At the ML model of the study of a defect (r2SCAN+rVV10, against HSE06's band edges) level, Sb at the Sn position (Sb_Sn) in Ag2HgS2SnTe2 (C2) (remark: further charges may be stable) shows a defect's formation energy in mid-gap, under the growth that favours it of 0.5 eV.